Machine-learning estimates, not calculations

surrogate r2SCAN+rVV10 predicts that Fm-3m HoS(100) on Fm-3m Co2MnAl(110) has an ideal work of separation of 2.15 J m⁻².

surrogate r2SCAN+rVV10 gives LaSb(100) (Fm-3m) covered by La(111) (Fm-3m) an ideal work of separation of 1.49 J m⁻².

surrogate r2SCAN+rVV10 predicts that NiMnSb(111) (F-43m) covered by LaMg2(111) (Fd-3m) has an ideal work of separation of 2.27 J m⁻².

surrogate r2SCAN+rVV10 gives BaTiSi3O9(0001) (P-6c2) covered by Sc2C(0001) (P-3m1) (remark: this method failed a lab check: work of separation) an ideal work of separation of 2.42 J m⁻².

surrogate r2SCAN+rVV10 predicts that P63/mmc Mg(0001) on Fm-3m Co2FeAl(100) has an ideal work of separation of 3.06 J m⁻².

surrogate r2SCAN+rVV10 predicts that Fd-3m YPt2(111) on P212121 ZnO2H2(010) (remark: this method failed a lab check: work of separation) has an ideal work of separation of 2.37 J m⁻².

surrogate r2SCAN+rVV10 gives Mo2C(010) (Pbcn) covered by Ti3InN(110) (Pm-3m) an ideal work of separation of 4.91 J m⁻².

surrogate r2SCAN+rVV10 predicts that P-6m2 MoC(10-10) on P6/mmm TaB2(10-12) has an ideal work of separation of 4.4 J m⁻².

surrogate r2SCAN+rVV10 predicts that Ti3AlC(100) (Pm-3m) covered by V3Si(100) (Pm-3n) has an ideal work of separation of 3.74 J m⁻².

surrogate r2SCAN+rVV10 gives NdGa2(0001) (P6/mmm) covered by PdHg(101) (P4/mmm) an ideal work of separation of 2.47 J m⁻².

surrogate r2SCAN+rVV10 predicts that P42/mnm RuO2(100) on P-3m1 CaMg2Sb2(0001) (remark: this method failed a lab check: work of separation) has an ideal work of separation of 1.69 J m⁻².

surrogate r2SCAN+rVV10 predicts that P63/mmc C(0001) on P63/mmc Cd(10-11) has an ideal work of separation of 0.3 J m⁻².

surrogate r2SCAN+rVV10 predicts that the wurtzite-type ZnO(10−10)/Au(001) interface (remark: this method failed a lab check: a work of adhesion's change between two substrates) has an ideal work of separation of 1.28 J m⁻².

surrogate r2SCAN+rVV10 gives Ta2C(0001) (P-3m1) covered by Hf3Ge(110) (P4_2/n) an ideal work of separation of 5 J m⁻².

surrogate r2SCAN+rVV10 predicts that MgO(100) (Fm-3m) covered by Bi2Te2Se(0001) (R-3m) has an ideal work of separation of 0.3 J m⁻².

surrogate r2SCAN+rVV10 predicts that ErAs(100) (Fm-3m) covered by MgAg(100) (Pm-3m) has an ideal work of separation of 1.31 J m⁻².

surrogate r2SCAN+rVV10 predicts that Cmcm CaTi2O4(001) on Pm-3n Mo3Ge(100) has an ideal work of separation of 2.13 J m⁻².

surrogate r2SCAN+rVV10 predicts that P-6m2 TaN(10-10) on Fd-3m TiW(110) [bcc (110)] has an ideal work of separation of 4.07 J m⁻².

surrogate r2SCAN+rVV10 gives LaSb5O12(10-14) (R-3m) covered by ScSi(010) (Cmcm) (remark: this method failed a lab check: work of separation) an ideal work of separation of 2.2 J m⁻².

surrogate r2SCAN+rVV10 gives FeAs2(010) (Pnnm) covered by W2C(010) (Pbcn) (remark: this method failed a lab check: work of separation) an ideal work of separation of 2.98 J m⁻².

surrogate r2SCAN+rVV10 gives Sc5Ge3(10-10) (P6_3/mcm) covered by Ni3S2(10-11) (R32) an ideal work of separation of 2.91 J m⁻².

surrogate r2SCAN+rVV10 predicts that the aluminium diboride-type ScB2(10−11)/CuZn(110) interface (remark: this method has passed no lab check, and failed one on pairs that react) has an ideal work of separation of 2.69 J m⁻².

surrogate r2SCAN+rVV10 predicts that MnF2(110) (P4_2/mnm) covered by Pd2Si(10-10) (P-62m) (remark: this method failed a lab check: work of separation) has an ideal work of separation of 0.86 J m⁻².

surrogate r2SCAN+rVV10 gives I4/mmm In(101) on F-43m BP(110) (remark: this method failed a lab check: work of separation) an ideal work of separation of 1.27 J m⁻².

surrogate r2SCAN+rVV10 gives TaC(100) (Fm-3m) covered by Re(10-10) (P6_3/mmc) an ideal work of separation of 3.42 J m⁻².

surrogate r2SCAN+rVV10 predicts that MnS(100) (Fm-3m) covered by HfMo2(110) (Fd-3m) (remark: this method failed a lab check: work of separation) has an ideal work of separation of 2.46 J m⁻².

surrogate r2SCAN+rVV10 predicts that P6422 TaSi2(10-10) on Pm-3m LaCd(110) has an ideal work of separation of 2.82 J m⁻².

surrogate r2SCAN+rVV10 gives BaGeO3(001) (P2_12_12_1) covered by YGa2(0001) (P6/mmm) (remark: this method failed a lab check: work of separation) an ideal work of separation of 1.06 J m⁻².

surrogate r2SCAN+rVV10 predicts that Rh2P(111) (Fm-3m) covered by Nb3B2(110) (P4/mbm) has an ideal work of separation of 3.84 J m⁻².

surrogate r2SCAN+rVV10 predicts that Pm-3m Ni3Ge(111) on P-4m2 InGaSb2(100) [zincblende (110)] (remark: this method failed a lab check: work of separation) has an ideal work of separation of 1.9 J m⁻².

surrogate r2SCAN+rVV10 gives P6/mmm HfB2(0001) on Pa-3 PdAs2(111) an ideal work of separation of 3.82 J m⁻².

surrogate r2SCAN+rVV10 gives ScTe(10-10) (P6_3/mmc) covered by WN(10-10) (P-6m2) an ideal work of separation of 0.46 J m⁻².